A fitted model's guesses (not first-principles results)

| crystal | space group | case | functional | remark | result |
|---|---|---|---|---|---|
| BaV14Si7O29 | P-1 | - | ML-r²SCAN | - | bulk modulus B 152 GPa |
| Ni6IrPd | P4/mmm | Ir and Ni on each other's sites, charge: 0 | ML-r²SCAN | - | formation energy of a close antisite pair -0.08 eV |
| C₉H₁₅F₃O₃ | #173 | F hopping between interstitial positions, ion charge: -1, path: the easiest | ML-HSE06 on a learned potential's paths | - | migration barrier E_m 0.36 eV |
| SnWS₄ | #35 | neutral Sn monovacancy (V_Sn), Sn-rich regime | ML-r²SCAN+rVV10 | - | ΔE_f 2.41 eV |
| Eu2Pt2In | C2/c | (20-1) surface | ML-r²SCAN | - | vacuum work function 3.06 eV |
| WAg₂Cs₄CS₈ | #5 | - | ML-HSE06 | - | estimated band gap E_g 2.50 eV |
| ZnBi₂Sr₂Ge₃O₁₂ | #63 | - | ML-r²SCAN | - | shear modulus 38.3 GPa |
| Al₂Ba₃F₁₂ | #58 | S substituting for F (S_F) | ML-HSE06 | further charges may be stable | transition level ε(0/-) measured from the VBM 4.77 eV |
| Zn₂Pt₂Bi | #65 | - | ML-r²SCAN | - | estimated band gap E_g 0.00 eV |
| amorphous Ti0.8Sc0.2O1.9 on 4H-SiC | - | - | ML-r²SCAN with hybrid band edges | a learned potential made the glass; this method failed a lab check | ΔE_c (insulator relative to the semiconductor) -0.36 eV |
| SnF₃(100) covered by TiSe(101̄0) | - | - | ML-r²SCAN+rVV10 | this method failed a lab check | separation work 0.76 J m⁻² |
| InP | Pnnm | P vacancy, in the growth that favours it most | ML-r²SCAN with HSE06 band edges | further charges may be stable | formation energy with the Fermi level at midgap 1.69 eV |
| AlCa₂Ba(001) surface | #71 | - | ML-r²SCAN | - | vacuum work function 2.25 eV |
| VS₂ | #194 | F substituting for S (F_S) | ML-DD-RSH-CAM | further charges may be stable | transition level ε(+/0) measured from the VBM 0.29 eV |
| Ni3P2S2 | C2/m | - | ML-r²SCAN | - | shear modulus 48.2 GPa |
| In₂TeSe₂ | #218 | - | ML-r²SCAN+rVV10 | - | hole effective mass m_h* 1.16 m_0 |
| W₅Si₃(110)/BaBr₂(001) Schottky contact | - | - | ML-r²SCAN+rVV10 with HSE06 band edges | this method failed a lab check | n-type Schottky barrier 1.81 eV |
| ZrO₂/Pd₃W interface | - | - | ML-r²SCAN | a learned potential made the glass | work of separation W_sep without relaxation 1.25 J m⁻² |
| CuIr₂Ti₃ | #123 | - | ML-r²SCAN | - | estimated band gap E_g 0.00 eV |
| In₄N₃P | #215 | - | ML-r²SCAN+rVV10 | - | mean linear CTE at room temperature 3.9 ×10⁻⁶ K⁻¹ |
| RbNdSe₂(101̄4)/CaS(100) heterojunction, fit 2 | - | - | ML-r²SCAN+rVV10 with HSE06 band edges | 4f levels left out | VBO (film − the substrate) 0.54 eV |
| Mo₁₄TcRe₂Ta₂C₁₁ | #121 | - | ML-r²SCAN | - | enthalpy of formation -0.12 eV per atom |
| InGdTe₃(010) surface | #36 | - | an ML model of the study of adsorption in HSE06 (starting from r²SCAN+rVV10's structures) | - | E_ads of CO (HSE06) -0.08 eV |
| AlMnNOF₆(201̄) surface | #12 | - | ML-r²SCAN+rVV10 | - | surface energy σ 0.51 J m⁻² |